Estimates, from a fitted model

For each compound: ML-estimated high-frequency dielectric constant; ML-estimated thermal conductivity [W/(m K)]; ML-estimated highest phonon frequency [cm^-1]; ML-estimated linear thermal expansion coefficient [ppm/°C]
Cd$_{2}$C is 11, 17, 371, 14.4
Rh$_{2}$TeO$_{6}$ is 6.6, 17, 766, 5.7
CuScSe$_{2}$ is 9, 2.2, 266, 12.9
Cd$_{2}$CsBr$_{5}$ is 3.3, 0.46, 212, 29.8
La2(CN2)3 is 4.3, 4.5, 2082, 11.5
YGeO$_{3}$ is 3.6, 8, 763, 5.6
Rh$_{2}$Al$_{2}$BaO$_{7}$ is 4.3, 3.2, 830, 7.4
Nb$_{2}$Ba$_{3}$B$_{2}$S$_{11}$ is 6.1, 0.9, 878, 15.1
Fe$_{2}$Ga$_{2}$CdO$_{7}$ is 4.4, 5.3, 736, 7.3
Li3Ag3As2 is 12, 6.1, 345, 23.9
FeY$_{2}$Se$_{4}$ is 6.8, 1.9, 247, 9.1
CuO$_{3}$Tb is 7.6, 4.5, 637, 9.8
Be$_{4}$CsSb$_{3}$ is 10, 4.2, 491, 19.9
antimony pentafluoride is 2.0, 2.6, 745, 26.0
Fd-3m CdFe2S4 is 8, 4.0, 372, 8.7
Fe$_{2}$CaP$_{2}$O$_{8}$ is 2.9, 2.2, 1162, 9.3
CaZnSi$_{2}$N$_{4}$ (Pna2$_{1}$, #33) is 4.5, 7.0, 983, 5.3
YbH3 is 7.3, 5.2, 1538, 19.8
AuBr$_{5}$O$_{14}$ is 3.9, 1.6, 958, 31.4
P63mc Al0.28In0.04Ga0.68N0.6As0.4 is 7.2, 6.0, 671, 5.9
NbKSiO$_{5}$ is 3.5, 2.2, 1111, 9.1
sulfur tetrabromide is 5.0, 1.0, 414, 38.3
FeAl$_{2}$S$_{4}$ is 5.9, 2.8, 510, 10.1
Cs2SnBr3Cl is 3.9, 0.39, 157, 31.7
P-6m2 Ga0.94In0.06Se is 7.4, 10, 311, 9.6
Te2Ta0.25Nb0.75Cl6 is 5.1, 0.9, 407, 25.8
BN$_{0.92}$Al$_{0.08}$ is 4.1, 57, 1360, 3.3
HoCs$_{2}$H$_{5}$ is 3.3, 1.8, 1339, 21.4
P-1 CuWSe4 is 10, 2.7, 300, 12.6
Zn$_{3}$CaCl$_{8}$ is 2.8, 1.1, 342, 21.6
Fe0.87Cu0.13Cr2S4 is 12, 2.8, 383, 10.4
P$_{4}$Ge$_{8}$Cl$_{6}$O$_{11}$ (P2$_{1}$/c, #14) is 3.4, 2.1, 979, 22.6